A fitted model's guesses for known or invented materials.

We ran ML-r2SCAN and r2SCAN+rVV10 on Au2AgCuNb4S8 (space group C2) and found that its total (electronic + ionic) dielectric constant is 14.4.